Calculated results with some random noise added

Task: estimate the approximate HSE06 hybrid DFT result for N on O's site next to N on O's site in ZrSiO4 (I41/amd) (remark: N_O–N_O(+4) may not be converged; the host may rearrange around N_O–N_O(+4); N_O(+5) can rearrange into a lower defect; N_O(+5) may not be converged; the host may rearrange around N_O(+5)).
Answer: binding energy (positive if they attract) (Fermi level at the valence band's top) -2.63 eV

Task: estimate the approximate HSE06 hybrid DFT result for a defect pair of substitutional C on the N site and substitutional C on the N site in wurtzite GaN (P63mc).
Answer: binding energy (positive if they attract) (C_N(+1) + C_N(+1) → C_N–C_N(+2)) 2.46 eV